Estimated by a model fitted to DFT

[ML-estimated HSE06] wurtzite AlN, tantalum at an aluminum site next to titanium in place of one aluminum atom: binding energy in the neutral charge state = 0.85 eV
[ML-predicted HSE06] α-quartz SiO2, Cu_i defect paired with substitutional Na on the Si site at nearest-neighbour distance (remark: shallow levels aren't counted): location of ε(-1/-2) above the valence band edge = 4.12 eV
[ML-predicted HSE06] SiGe, ordered as zinc blende (the real alloy is random), complex of F at an interstitial site and a single Al atom replacing Si at nearest-neighbour separation (remark: shallow levels aren't counted): 0/-2 transition level relative to the CBM (downward) = 0.32 eV
[ML-predicted HSE06] alpha-Al2O3, N at an O site next to a Fe atom at an interstitial site (remark: shallow levels aren't counted): CBM-referenced depth of ε(+2/+1) = 5.81 eV
[ML-HSE06] 4H-SiC, Cl_C-Zn_C complex: binding energy for Cl_C(+3) + Zn_C(-1) → Cl_C–Zn_C(+2) = 1.73 eV
[ML-predicted HSE06 hybrid DFT] alpha-SnO [P4/nmm], interstitial Be next to interstitial vanadium (V, which isn't a vacancy): complex binding energy (> 0 is attractive) for (Be_{i}-vanadium_{i}) (q = +1) formed from Be_{i} (q = +2) + vanadium_{i} (q = +1) + 2 e⁻ = 0.28 eV
[ML-predicted HSE06] cubic GaAs, extra, interstitial carbon atom beside tantalum on the gallium site: binding energy in the neutral charge state = 1.03 eV
[ML-estimated HSE06 hybrid DFT] diamond-cubic Ge [Fd-3m], vacancy of Ge next to interstitial vanadium (V, which isn't a vacancy): binding energy (positive if they attract) (v_Ge(-2) + vanadium_i(+1) → v_Ge–vanadium_i(-1)) = 2.65 eV
[surrogate HSE06] 2H-MoS2 [P63/mmc], complex of a C_S substitution and a F interstitial: complex binding energy with E_F at the conduction band's bottom = -0.06 eV
[ML-estimated r2SCAN] rock-salt TiN, Si(N) diffusing via V(N): hopping barrier for long-range diffusion = 4.03 eV
[ML-estimated HSE06] cubic AlAs, Si occupying one Al site adjacent to the P-on-Al substitution: neutral complex dissociation energy = 0.25 eV
[ML-predicted HSE06] cubic Y2O3 [Ia-3], substitutional Al on the Y site directly beside the Sc_Y substitutional defect: complex binding energy for total charge -2 = 0.14 eV
[estimated HSE06] wurtzite GaN [P63mc], hafnium substituting for gallium paired with a magnesium atom occupying a gallium site: charge-conserving binding energy for Hf_Ga(+1) + Mg_Ga(-1) → Hf_Ga–Mg_Ga(0) = 0.54 eV
[surrogate HSE06] bixbyite Sc2O3, interstitial Fe directly beside an extra Mn atom between lattice sites (remark: shallow levels aren't counted): +3/+2 thermodynamic level (from VBM) = 2.52 eV
[surrogate HSE06] CuAu-type InGaAs2, zirconium atom occupying an indium site paired with a Co_i interstitial, an ordered alloy: equilibrium binding energy at the valence band's top = -0.3 eV
[ML-predicted HSE06] Y3Al5O12, C on interstitial sites in the -2 charge state, garnet: long-range migration barrier = 1.41 eV
[ML-predicted HSE06] rutile SnO2 [P42/mnm], Zr on Sn's site next to a vacancy of Sn (remark: shallow levels aren't counted): -1/-3 ionization level above the VBM = 2.31 eV
[ML-HSE06] β-Ga2O3, B_Ga-Sn_Ga complex (remark: shallow levels aren't counted): distance of the +2/+1 level below the conduction band = 3.94 eV
[estimated HSE06] silicon, interstitial Na next to interstitial Si: binding energy when E_F lies at mid-gap = 0.38 eV
[ML-HSE06] ceria (CeO2) [Fm-3m], substitutional titanium impurity at the cerium site adjacent to vanadium in an interstitial position (remark: shallow levels aren't counted): (0/-1) charge transition level above the VBM = 3.16 eV
[ML-HSE06] zinc-blende InP [F-43m], substitutional Na on the In sublattice next to Si in place of one P atom: defect-pair binding energy for Na_In(0) + Si_P(-1) + 3 h⁺ → Na_In–Si_P(+2) = 1.27 eV
[ML-HSE06] diamond (C), extra Cr atom between lattice sites and O occupying one C site on neighbouring sites: binding energy (positive if they attract) (O_C(-1) + Cr_i(0) → O_C–Cr_i(-1)) = 5.66 eV
[estimated HSE06] sinoite (Si2N2O), interstitial Li atom paired with the C-on-N substitution at nearest-neighbour distance (remark: shallow levels aren't counted): ε(+1/0) referenced to the valence band edge = 1.43 eV
[ML-estimated r2SCAN] zircon, ZrSiO4, Ga in interstitial configuration, q = -1: activation energy for migration = 0.47 eV
[surrogate HSE06] β-Si3N4, complex of Ca on the Si site and substitutional P on the Si sublattice: binding energy of the complex formed via Ca_Si(-2) + P_Si(-1) → Ca_Si–P_Si(-3) = -0.19 eV
[surrogate r2SCAN] rhombohedral YOF, Ru_i^0: energy barrier for diffusion (excluding formation) = 1.75 eV
[surrogate r2SCAN] zinc-blende BAs, -2 state of Si on interstitial sites: hopping barrier for long-range diffusion = 1.47 eV
[ML-HSE06] Hf0.5Zr0.5O2 in hafnia's polar orthorhombic form, with Hf and Zr in alternate (001) planes, first-neighbour pair formed by Ag on the Hf sublattice and the W_Hf substitutional defect (remark: shallow levels aren't counted): +2/+1 charge-state transition energy above the VBM = 0.53 eV
[estimated HSE06] zinc-blende ZnTe, single Ga atom replacing Zn immediately neighbouring one P atom in place of a host Te atom: equilibrium binding energy at the valence band's top = 0.64 eV
[ML-HSE06] o-HfO2 [Pca21], single W atom replacing Hf and one Cr atom in an interstitial position side by side: binding energy of the 0 complex = 0.77 eV
[ML-predicted HSE06] rock-salt MgO, nearest-neighbour configuration of one Li atom in place of a host Mg atom and a single C atom replacing O: energy released by the reaction C_O(+2) + Li_Mg(-1) → C_O–Li_Mg(+1) = 1.73 eV
[surrogate HSE06] h-BN, Na substituting for B as a nearest neighbour of one Mn atom in an interstitial position: energy lowering upon pairing, Na_B(-1) + Mn_i(+1) → Na_B–Mn_i(0) = 3.87 eV